According to ML-r2SCAN+U, K3CaNp2O9 [P3m1] (at 300 K) has a κ_L,c of 1.8 W/(m K).

At the ML-DFT (r2SCAN) level, FeSi7H6 [P-43m, #215] shows a largest shear piezoelectric modulus d of 5 pC/N.